Neural-network predictions.

[ML-r2SCAN+rVV10] Cs3LaYAlCd2Se8 in P21/m: electron effective mass = 0.58 mₑ
[ML-DFT (r2SCAN)] Ba2ZnSnS4 in P-42m: electron effective mass = 0.41 mₑ
[ML-DFT (r2SCAN)] RbBe2B2O4(BO3) in Pmn21: electron effective mass = 0.61 mₑ
[ML-DFT (r2SCAN)] SmBi2O4Br in P4/mmm: electron effective mass = 0.270 mₑ
[ML-DFT (r2SCAN)] Ga2WN4 in P-42m: electron effective mass = 0.56 mₑ
[ML-r2SCAN+U] CsScNb2O7 in P21/c: electron effective mass = 1.71 mₑ
[ML-r2SCAN+rVV10] Cs2Au2P2S6 in C2/m: electron effective mass = 0.46 mₑ
[ML-r2SCAN+rVV10] Ba2Cr4GeO10 in P-1: electron effective mass = 5.7 mₑ